formula; space group; case; theory; remark; result
orthorhombic SiS₂(100) on cubic InSb(110); -; -; ML-r2SCAN+rVV10 with HSE06 band edges; -; VBM of the film relative to the substrate -2.37 eV
amorphous Zn59Ga23In18 oxide; -; -; ML-r2SCAN meta-GGA; a learned potential made the glass; dielectric constant κ (static) 13.1
tetragonal YPO₄(100) on cubic Cu₂O(110); -; -; ML-r2SCAN+rVV10 with HSE06 band edges; -; VBM of the film relative to the substrate -3.55 eV
monolayer SnSe2 on Mo(110); -; -; ML-r2SCAN+rVV10; -; unrelaxed work of separation W_sep 6.36 J/m²
cubic HfO₂(110) with a tetragonal HfSiO₄(100) overlayer; -; -; ML-r2SCAN+rVV10; this method failed a lab check; work of separation 1.85 J/m²
IrPt₂(203) slab; Pnma; -; ML-r2SCAN meta-GGA; -; workfunction 5.65 eV
GaSiSb(101̄2) slab; P6₃/mmc; -; ML-r2SCAN+rVV10; -; workfunction 4.60 eV
SrHgCuBr6; P-31c; -; ML-r2SCAN meta-GGA; -; electron effective mass m* 10.6 m_e
KZr2N3; I4/mmm; neutral N vacancy, N-rich; ML-r2SCAN meta-GGA; -; energy of formation 3.66 eV
melt-quenched amorphous Zn₃₃.₇In₅.₉Si₄.₆Sn₁.₄O₅₄.₄; -; -; ML-r2SCAN meta-GGA; a learned potential made the glass; dielectric constant κ (static) 12.3
magnesium dititanate; P2/c; -; ML-r2SCAN meta-GGA; without LO-TO splitting; highest optical phonon frequency at Γ 822 cm⁻¹
Sn₇SrP₁₀; P1; V(P) defect; ML-HSE06 hybrid DFT; further charges may be stable; (0/-) thermodynamic transition level above the valence band edge 0.78 eV
GaCo₅Hf₄; P4/mmm; -; ML-r2SCAN meta-GGA; -; intraband plasma frequency 3.38 eV
Ba₂KSbO₅; Immm; -; ML-r2SCAN meta-GGA; -; electron effective mass m* 0.50 m_e
In₃Se₄S(101) slab; Cm; -; ML-r2SCAN+rVV10; -; surface formation energy 0.30 J/m²
IrMnBaP₂; R3m; Ir and P on each other's sites, charge: 0; ML-r2SCAN meta-GGA; -; E_f (close antisite pair) 2.30 eV